Machine-learning estimates for possibly hypothetical materials:

ML-DFT-r2SCAN run on Re₂O₇ (perrhenic anhydride) (No. 2), neutral oxygen vacancy, O-rich finished: ΔEf = 2.72 eV